ScFeO3 (Pcca), (001) surface, from the bulk band edges by ML-r²SCAN → ionization potential 6.42 eV